| crystal | symmetry | system | theory | remark | result |
|---|---|---|---|---|---|
| monoclinic C$_{8}$H$_{12}$BGaIN$_{4}$S$_{2}$ | C2/m | vacancy on the gallium sublattice | ML-r2SCAN+rVV10 with HSE06 band edges | further charges may be stable | acceptor ionization energy (1-/0) 1.73 eV |
| junction between ZnSe and Hg$_{0.4375}$Zn$_{0.25}$Mg$_{0.3125}$Se, strained to AlAs (001) | - | - | ML-HSE06 with spin–orbit coupling | this method failed a lab check | VBM of the first layer relative to the second layer -0.16 eV |
| monoclinic C$_{7}$H$_{6}$N$_{6}$O$_{6}$(1 1 0) surface | P2/m | from the bulk band edges | ML-HSE06 | - | ionization potential 7.30 eV |
| Sc3Mg7N2 | P63/mmc | (10-10) surface | ML-r²SCAN | - | surface formation energy 0.96 J m⁻² |
| tetragonal Sc$_{3}$GaSe$_{2}$S$_{4}$ | I4/mmm | - | ML-r²SCAN | - | effective hole mass 0.75 m₀ |
| tetragonal Ag$_{7}$HgSbSe$_{5}$ | P4$_{3}$2$_{1}$2 | - | ML-r²SCAN | - | high-frequency dielectric constant 13.2 |
| cubic BeSe(110)/tetragonal CuGaSe$_{2}$(110) | - | - | ML-r2SCAN+rVV10 | this method failed a lab check | work per unit area to separate the interface into two free surfaces 0.88 J m⁻² |
| tetragonal La$_{2}$SiTe | I4$_{1}$/amd | - | ML-r²SCAN | - | formation energy per atom -1.33 eV/atom |